Values estimated by a neural network for possibly hypothetical materials (not first-principles results)

At the ML-r2SCAN+U level, RbClO4 in F-43m shows an enthalpy of formation of -0.73 eV/atom. At the ML-r2SCAN level, a (210) slab of ScIn₇P₈ in F4̄3m shows an E_surf of 0.91 J/m^2. According to ML-r2SCAN+rVV10, beryllium polonide (BePo) in F4̄3m has an electron band mass of 0.36 m₀. At the ML-r2SCAN level, Ru₃W/amorphous HfO₂ (remark: a learned potential made the glass; this method failed a lab check) shows a metal gate effective work function of 4.26 eV. At the ML-HSE06 level, Pb2AcBr2F5 in C2/m shows an estimated E_gap of 4.46 eV. According to ML-r2SCAN+rVV10, a film of tetragonal Ba₂PbO₄ (110) on TiO₂ (110) (P4₂/mnm) (remark: this method failed a lab check) has an interface separation energy of 1.31 J/m^2. At the ML-r2SCAN+rVV10 level, Ra/Sn site exchange in Ra₃SnO in Pm3̄m (charge: 0) shows an E_f (close antisite pair) of 5.46 eV. According to ML-r2SCAN, Sr₂ZnGa₅ in P1̄ has an estimated E_gap of 0.00 eV. At the ML-r2SCAN+D3 level, amorphous S-Sb-Ge (32 at.% Sb and 9 at.% Ge, balance S) (remark: a learned potential made the glass) shows an estimated electronic gap not counting tail states of 1.97 eV. At the ML-r2SCAN level, a (011̄2) slab of Ba₃CaNb₂S₉ in P3̄m1 (from the bulk band edges) shows an ionization energy of 5.43 eV. According to ML-r2SCAN, Hf₇S₁₂ in P1̄ has a modulus of rigidity of 40.1 GPa. At the ML-r2SCAN+rVV10 level, a film of trigonal CaCd₂Sb₂ (0001) on rhombohedral Al₂O₃ (0001) (remark: this method failed a lab check) shows an interface separation energy of 1.09 J/m^2. According to ML-r2SCAN, Tl2GaCr2HfSe8 in C2/m has an enthalpy of formation of -0.86 eV/atom. At the ML-r2SCAN+rVV10 level, Cs₂P₂S₆ in Immm shows a hole effective mass m_p* of 1.83 m₀. At the ML-r2SCAN level, Li/Y site exchange in Li₃YSb₂ in P3̄m1 (charge: 0) shows an E_f (close antisite pair) of 1.64 eV. At the ML-r2SCAN level, a (0001) slab of Ga₃Ir in P6₃/mmc shows a CO adsorption energy (r2SCAN) of -0.75 eV.